These calculated values have been blurred a little, so none is exact.

In the approximate r2SCAN+rVV10 with HSE06 band edges description of the 2D heterostructure MgI<sub>2</sub>/WSe<sub>2</sub>, the band offset CBM(MgI<sub>2</sub>) − CBM(WSe<sub>2</sub>) is about 1.3 eV.
Within approximate r2SCAN+rVV10 with HSE06 band edges, the band offset CBM(BN) − CBM(CaI<sub>2</sub>) for BN on CaI2 comes to 1.24 eV.
The approximate r2SCAN+rVV10 with HSE06 band edges number for the band offset CBM(LaOBr) − CBM(WSSe) of the 2D heterostructure LaOBr/WSSe is 0.5 eV.
In this work, the band offset CBM(Mo<sub>0.25</sub>W<sub>0.75</sub>Te<sub>2</sub>) − CBM(PtSTe) for the 2D heterostructure Mo<sub>x</sub>W<sub>1−x</sub>Te<sub>2</sub> (x = 0.25)/PtSTe at the approximate r2SCAN+rVV10 with HSE06 band edges level is about -0.01 eV.
Based on approximate r2SCAN+rVV10 with HSE06 band edges, the band offset CBM(MgAl<sub>2</sub>Se<sub>4</sub>) − CBM(WS<sub>2</sub>) for the 2D heterostructure MgAl<sub>2</sub>Se<sub>4</sub>/WS<sub>2</sub> is estimated at about 0.84 eV.
What does approximate r2SCAN+rVV10 with HSE06 band edges give for the band offset CBM(GeS) − CBM(BiOI) of the 2D heterostructure GeS/BiOI? 0.9 eV.
For the band offset CBM(InOBr) − CBM(ZrSeS) of InOBr on ZrSeS, approximate r2SCAN+rVV10 with HSE06 band edges yields about 0.3 eV.
Within the approximate r2SCAN+rVV10 with HSE06 band edges approximation, the band offset CBM(Mg(OH)<sub>2</sub>) − CBM(MoTe<sub>2</sub>) for the 2D heterostructure Mg(OH)<sub>2</sub>/MoTe<sub>2</sub> takes the value 2.8 eV.
Next is HfNI on SnS, where approximate r2SCAN+rVV10 with HSE06 band edges puts the band offset CBM(HfNI) − CBM(SnS) at -1.47 eV.
